Surrogate-model predictions for possibly hypothetical materials (not calculations)

crystal, method, remark, hole barrier from the first layer into the second [eV]
In0.25Ga0.75As/In0.25Ga0.75As0.3125P0.6875 on In0.05Ga0.95As(001), ML-HSE06 with spin–orbit coupling, this method failed a lab check, 0.33